# A fitted model's guesses for known or invented materials (not simulated directly)

compound  symmetry  case  theory  remark  result
amorphous Si$_{56}$N$_{37}$H$_7$ (2.427 g/cc)  -  -  ML-r2SCAN+rVV10  a learned potential made the glass  energy of formation ΔE$_f$ -0.56 eV/atom
CoInZrS3  Cmcm  -  ML-DFT (r2SCAN)  -  G 24.1 GPa
monoclinic C$_2$H$_6$As$_2$S$_6$  P2$_1$/c  -  ML-hybrid DFT (HSE06)  -  estimated band gap 3.17 eV
Mg3Ga4Te9  C2  (42-3) surface  ML-r2SCAN+rVV10  -  surface energy 0.49 J/m²